| Formula | Symmetry | System | Theory | Remark | Result |
|---|---|---|---|---|---|
| BaMg2P2 | No. 143 | Mg diffusing interstitially, ion charge: 3, path: the easiest | ML-r²SCAN on a learned potential's paths | - | activation energy for migration 1.0 eV |
| glassy silicon lanthanum tantalum oxide (La/(Si+La+Ta) = 0.17, Ta/(Si+La+Ta) = 0.09) | - | - | ML-DFT-r2SCAN | a learned potential made the glass | energy of formation (E_form) -3.1 eV atom⁻¹ |
| Sr2Zn3InAl4 | No. 115 | - | ML-DFT-r2SCAN | - | unscreened plasma frequency 5.1 eV |
| monolayer ZrSe2 contacted by Nb (110) | - | - | ML-r²SCAN+rVV10 with HSE06 band edges | this method failed a lab check | n-SBH 0.3 eV |
| TiS on a β-Ga2O3 (100) substrate | - | - | ML-DFT-r2SCAN | - | interfacial energy per unit area (γ_int) -2.0 J/m^2 |
| amorphous Te0.82Si0.14Al0.04 | - | - | ML-r²SCAN with HSE06's shift | a learned potential made the glass; this method failed a lab check | predicted Tauc bandgap Eg 0.7 eV |
| TiTeO5 | No. 14 | - | ML-DFT-r2SCAN | without LO-TO splitting | highest phonon wavenumber at q = 0 (without LO–TO splitting) 877 1/cm |
| C12H12AlO6 | P21/c | - | ML-r²SCAN+rVV10 | - | hole effective mass 9 m0 |
| largely disordered WY/HfO2 gate stack, interfacial oxygen 4.5 nm⁻² | - | - | ML-DFT-r2SCAN | a learned potential made the glass; this method failed a lab check | gate electrode EWF 3.4 eV |
| FeGe3Al4 | No. 139 | - | ML-DFT-r2SCAN | - | unscreened plasma frequency 4.1 eV |
| Sr3Ta2O8 | C2/c | Sr migration by the vacancy mechanism, charge: -1, path: the easiest | ML-HSE06 on a learned potential's paths | - | activation energy for migration 1.0 eV |
| BaLu2O4 | Pnma | - | ML-r²SCAN+rVV10 | - | effective mass of electrons 0.7 m0 |